Machine-learning estimates for known or invented materials (not simulated directly)

compound & symmetry & system & method & work function φ [eV] \\
\hline
WAl2 & No. 47 & (110) surface & ML-r2SCAN & 4.32 \\